Surrogate-model predictions

Within estimated r2SCAN, La atom at an interstitial site in charge state +1 in WS2 in P63/mmc (bulk 2H) is found to have a migration barrier of 1.52 eV. Within surrogate HSE06, the +1 state of mobile interstitial As in ZrSiO4 in I41/amd (zircon-type) is found to have a migration barrier of 0.63 eV.